Estimated by a model fitted to DFT

Compound & Space group & System & Theory & Result \\
\hline
3C-SiC & - & +1 state of N_Si + V_Si complex & ML-r2SCAN & migration enthalpy 6.72 eV \\
HfZrO4 & - & Cd atom at an interstitial site carrying total charge 0, ordered ferroelectric & estimated r2SCAN & migration energy 1.39 eV \\
ZrO2 & P42/nmc & Ti migration by the interstitial mechanism, tetragonal, charge +2 & ML-HSE06 & migration energy 2.29 eV \\
polar orthorhombic HfO2 & - & 0 state of diffusing Fe interstitials & estimated r2SCAN & migration barrier 1.49 eV \\